Calculated results with some random noise added

| Formula | Symmetry | System | Method | Remark | Result |
|---|---|---|---|---|---|
| ZrO2 | P21/c | N migration by the interstitial mechanism, monoclinic, charge +3 | approximate r2SCAN meta-GGA | - | migration barrier within the (1 0 0) plane 2.11 eV |
| cubic boron nitride | - | nearest-neighbor C_B–C_N pair | approximate HSE06 hybrid DFT | - | E_bind (E_F at the VBM, positive means attraction) 0.67 eV |
| diamond cubic silicon | - | nearest-neighbor N_Si–Vac_Si pair | approximate HSE06 hybrid DFT | - | (+/0) charge transition level above the VBM 0.01 eV |
| α-Al2O3 | R-3c | Ga on Al's site next to Ga on Al's site | approximate HSE06 hybrid DFT | - | (+/0) charge transition level above the VBM 0.03 eV |
| ordered Hf0.5Zr0.5O2 | Pc | nearest-neighbor W_Hf–Vac_Zr pair, an ordered alloy | approximate HSE06 hybrid DFT | v_Zr can rearrange into a lower defect; a level of W_Hf–v_Zr may be missing | E_bind ((W_Hf–Vac_Zr) (q = -3) from W_Hf (q = +1) + Vac_Zr (q = -4), positive means attraction) 1.28 eV |
| monoclinic hafnium oxide | - | nearest-neighbor Ca_Hf–S_O pair | approximate HSE06 hybrid DFT | the host may rearrange around Ca_Hf–S_O(+6); Ca_Hf–S_O(+6) may not be converged; the host may rearrange around Ca_Hf(0); S_O(+8) may not be converged | E_bind (Fermi level at the host's own trapped hole's level, positive means attraction) 1.06 eV |
| 4H-silicon carbide | - | nearest-neighbor Al_Si–Cl_C pair | approximate HSE06 hybrid DFT | - | E_bind ((Al_Si–Cl_C) (q = +1) from Al_Si (q = -1) + Cl_C (q = +2), positive means attraction) 1.46 eV |
| gallium oxide (Ga2O3) | C2/m | diffusion of interstitial arsenic, β-phase, 5+ charge state | approximate r2SCAN meta-GGA | r2SCAN's barrier changed by +0.31 eV from the smaller supercell to the larger, so it may not be converged in the cell's size; In r2SCAN a form with the displaced host atom further from the guest, or the host further rearranged, lies up to 0.4 eV below the lowest compact form | E_mig along [0 0 1] 0.97 eV |